Task: estimate the ML-r²SCAN with HSE06 band edges result for the ZrVSi/GaN(0001) contact (remark: this method failed a lab check).
Answer: ΦBn 0.50 eV

Q: What does ML-HSE06 give for As on S's site in BiCuS2 (space group Pm) (remark: further charges may be stable)?
A: The (+/0) level relative to the valence band maximum is 0.14 eV.

Q: What does ML-r²SCAN+rVV10 give for a-Si0.756N0.244:H (14 at.% H, ρ = 2.178 g/cm³) (remark: a learned potential made the glass)?
A: The elastic modulus is 102 GPa.

Q: What does ML-HSE06 give for Ga–Sb amorphous alloy (61 at.% Ga and 39 at.% Sb) (remark: a learned potential made the glass)?
A: The predicted band gap excluding tail states is 1.52 eV.

Task: estimate the ML-r2SCAN result for a (120) slab of magnesium indium aluminum telluride Mg4InAl7Te16 (space group P-4).
Answer: surface formation energy 0.45 J/m2

Task: estimate the ML-HSE06 result for the (001) surface of La2Te2O5(TeO3)2 (space group P21/c) (from the bulk band edges).
Answer: valence band maximum below the vacuum level 6.18 eV

Task: estimate the ML-r²SCAN+rVV10 result for the (110) surface of Ca2CuN2 (space group I4/mmm).
Answer: electron work function 3.56 eV

Q: What does ML-r2SCAN give for Ti–Hf–Cr–B amorphous alloy (61 at.% Ti, 12 at.% Hf, 1 at.% Cr and 26 at.% B) (remark: a learned potential made the glass)?
A: The formation energy is -0.19 eV per atom.

Q: What does ML-r2SCAN give for a (11-20) slab of Zr2IrZn3 intermetallic (space group R-3m)?
A: The surface formation energy is 1.79 J/m2.

Q: What does ML-HSE06 + spin-orbit coupling give for In0.1875Al0.3125Ga0.5As/GaAsSb (Sb fraction 0.1875) (substrate: In0.4375Ga0.5625P(001)) (remark: this method failed a lab check)?
A: The valence-band edge of In0.1875Al0.3125Ga0.5As above that of GaAs0.8125Sb0.1875 is -0.40 eV.

Q: What does ML-r²SCAN+rVV10 give for I-42d SiO2(100) on Cmcm VB(010) (remark: this method failed a lab check)?
A: The W_sep is 3.14 J/m2.

Q: What does ML-r2SCAN give for a-Si-Al-Sr-O-N (cation ratio Si:Al:Sr = 42:42:16, N/(N+O) = 0.19) (remark: a learned potential made the glass)?
A: The predicted bandgap with tail states is 3.50 eV.